In0.875Ga0.125As0.125P0.875/In0.9375Al0.0625P on GaAs(001)
functional: ML-HSE06+SOC
remark: this method failed a lab check
barrier height for electrons going from In0.875Ga0.125As0.125P0.875 to In0.9375Al0.0625P: 0.12 eV